Machine-learning estimates, not calculations

Compound; Method; Remark; Result
HoTl(111) grown on YIr2(111); surrogate r²SCAN+rVV10; -; ideal work of separation (W_sep) 3.85 J m⁻²
Pmmn CuTe(001) on R-3m RbLuSe2(10-14); surrogate r²SCAN+rVV10; this method failed a lab check: work of separation; ideal work of separation (W_sep) 0.36 J m⁻²
WC(10-10) grown on hexagonal La(0001); surrogate r²SCAN+rVV10; -; ideal work of separation (W_sep) 3.7 J m⁻²
P21/m MoTe2(001) on P-3m1 MgAl2C2(10-11); surrogate r²SCAN+rVV10; this method failed a lab check: work of separation; ideal work of separation (W_sep) 0.76 J m⁻²
W(110) coating on ReB2(10−10); surrogate r²SCAN+rVV10; this method has passed no lab check, and failed one on pairs that react; separation work 5.8 J m⁻²
AlGaAs2(100) [zincblende (110)] grown on LiC(101); surrogate r²SCAN+rVV10; -; ideal work of separation (W_sep) 0.68 J m⁻²
Pm-3m HoTl(110) on P63/mmc Mg(0001); surrogate r²SCAN+rVV10; -; ideal work of separation (W_sep) 1.47 J m⁻²
Mo2C(101) grown on TlF(001); surrogate r²SCAN+rVV10; this method failed a lab check: work of separation; ideal work of separation (W_sep) 1.4 J m⁻²
V3Ge(111) grown on fcc Co(111); surrogate r²SCAN+rVV10; -; ideal work of separation (W_sep) 4.35 J m⁻²
Fddd TiSi2(010) on P21/c MoO2(10-1); surrogate r²SCAN+rVV10; -; ideal work of separation (W_sep) 2.6 J m⁻²
Pn-3m SiC2N4(110) on Fm-3m LiBr(110); surrogate r²SCAN+rVV10; -; ideal work of separation (W_sep) 0.59 J m⁻²
Ta4N5(001) grown on Tl2PtCl6(100); surrogate r²SCAN+rVV10; this method failed a lab check: work of separation; ideal work of separation (W_sep) 0.82 J m⁻²
VRh3(110) grown on ThO2(110); surrogate r²SCAN+rVV10; this method failed a lab check: work of separation; ideal work of separation (W_sep) 2.42 J m⁻²
Ta5N6(0001) grown on Sc3InN(100); surrogate r²SCAN+rVV10; -; ideal work of separation (W_sep) 2.19 J m⁻²
NiAl(110) coating on NiSi(011); surrogate r²SCAN+rVV10; this method has passed no lab check, and failed one on pairs that react; separation work 2.96 J m⁻²
RhTe(10-10) grown on ScVO4(101); surrogate r²SCAN+rVV10; this method failed a lab check: work of separation; ideal work of separation (W_sep) 0.35 J m⁻²